Estimated by a model fitted to DFT

Calculations on PbS(111) (Fm3̄m) on a SrTa₂O₆(101) (Pnma) substrate with ML-estimated r2SCAN+rVV10 yield an ideal work of separation of 1 J m-2.
Calculations on BaTiO₃(100) (P4mm) on a PdP₂O₆(210) (Pmna) substrate with ML-estimated r2SCAN+rVV10 yield an ideal work of separation of 1.01 J m-2.
With ML-estimated r2SCAN+rVV10, we obtain for GaP(100) (F4̄3m) on a CaHBr(001) (P4/nmm) substrate an ideal work of separation of 0.34 J m-2.
Calculations on Sb₂Te(0001) (P3̄m1) on a TiSi(001) (Pnma) substrate with ML-estimated r2SCAN+rVV10 yield an ideal work of separation of 1 J m-2.
Calculations on Fm-3m LaH2(111) on P6/mmm AlB2(0001) with ML-estimated r2SCAN+rVV10 yield an ideal work of separation of 2.79 J m-2.
With ML-estimated r2SCAN+rVV10, we obtain for FeCo(110) (Pm3̄m) on a CaNb₂O₄(010) (Pbcm) substrate (remark: this method failed a lab check: work of separation) an ideal work of separation of 1.33 J m-2.
With ML-estimated r2SCAN+rVV10, we obtain for GeTe(110) (Fm3̄m) on a Sc₂Te₃(001) (Fddd) substrate an ideal work of separation of 0.8 J m-2.
Calculations on Be(0001) bonded to Al-terminated Ti₂AlN(0001) with ML-estimated r2SCAN+rVV10 (remark: this method has passed no lab check, and failed one on pairs that react) yield an ideal work of separation of 2.52 J m-2.
Calculations on Re(101̄0) (P6₃/mmc) on a Te₂SO₇(010) (Pmn2₁) substrate with ML-estimated r2SCAN+rVV10 (remark: this method failed a lab check: work of separation) yield an ideal work of separation of 0.62 J m-2.
With ML-estimated r2SCAN+rVV10, we obtain for ZrO₂(110) (Pca2₁) on a Sr₂GeSe₄(010) (Ama2) substrate an ideal work of separation of 0.92 J m-2.
With ML-estimated r2SCAN+rVV10, we obtain for Mo₃B₂(100) (P4/mbm) on a TbHg(110) (Pm3̄m) substrate an ideal work of separation of 3.29 J m-2.
Calculations on 6H SiC(0001)B on R-3 Ba2BiSbO6(10-11) with ML-estimated r2SCAN+rVV10 yield an ideal work of separation of 2.59 J m-2.
With ML-estimated r2SCAN+rVV10, we obtain for FeB(210) (Pnma) on a Pd₂₀Te₇(011̄2) (R3̄) substrate an ideal work of separation of 2.38 J m-2.
With ML-estimated r2SCAN+rVV10, we obtain for Sn(100) on B-ended TaB2(0001) (aluminium diboride structure) (remark: this method has passed no lab check, and failed one on pairs that react) an ideal work of separation of 1.45 J m-2.
Calculations on P63/mmc Ru(0001) on C2/m NbSb2(10-1) with ML-estimated r2SCAN+rVV10 yield an ideal work of separation of 2.67 J m-2.
Calculations on PdCoO₂(011̄2) (R3̄m) on a Ni₂B(101) (I4/mcm) substrate with ML-estimated r2SCAN+rVV10 yield an ideal work of separation of 2.61 J m-2.
Calculations on Zr₅Ge₃(0001) (P6₃/mcm) on an Au(111) (Fm3̄m) substrate with ML-estimated r2SCAN+rVV10 yield an ideal work of separation of 3.38 J m-2.
Calculations on W(110) (Im3̄m) on a Ca₂Ge(100) (Pnma) substrate with ML-estimated r2SCAN+rVV10 (remark: this method failed a lab check: work of separation) yield an ideal work of separation of 1.25 J m-2.
With ML-estimated r2SCAN+rVV10, we obtain for La(001) bonded to KMgF₃(110) (remark: this method failed a lab check: a work of adhesion's change between two substrates) an ideal work of separation of 0.68 J m-2.
With ML-estimated r2SCAN+rVV10, we obtain for TiAl₃(101) (I4/mmm) on a Sr₂NI(101̄4) (R3̄m) substrate (remark: this method failed a lab check: work of separation) an ideal work of separation of 1.36 J m-2.
Calculations on Mg(0001) (P6₃/mmc) on a RbSmO₂(101̄1) (R3̄m) substrate with ML-estimated r2SCAN+rVV10 (remark: this method failed a lab check: work of separation) yield an ideal work of separation of 0.28 J m-2.
With ML-estimated r2SCAN+rVV10, we obtain for Fm-3m ThO2(110) on P213 RuGe(110) an ideal work of separation of 1.03 J m-2.
With ML-estimated r2SCAN+rVV10, we obtain for Ta(110) bonded to MoB(110) (remark: this method has passed no lab check, and failed one on pairs that react) an ideal work of separation of 4.69 J m-2.
Calculations on GaSb(110) (F4̄3m) on a CdSnAs₂(101) (I4̄2d) substrate with ML-estimated r2SCAN+rVV10 yield an ideal work of separation of 0.71 J m-2.